Task: estimate the ML-DFT-r2SCAN result for the (001) CaAs$_2$O$_6$ surface (C2/m, No. 12) (from the bulk band edges).
Answer: ionisation energy 4.9 eV

Q: What does ML-DFT-r2SCAN give for the (110) CaGd$_2$Te$_4$ surface (I$\bar{4}$2d, No. 122) (from the bulk band edges)?
A: The ionisation energy is 5.0 eV.

Q: What does ML-r2SCAN+rVV10 give for the (110) surface of Cs6RbBi9 (I-4) (from the bulk band edges)?
A: The ionisation energy is 2.7 eV.

Q: What does ML-DFT-HSE06 give for the (11$\bar{1}$) Ba$_2$MnO$_3$ surface (C2/c, No. 15) (from the bulk band edges)?
A: The ionisation energy is 3.4 eV.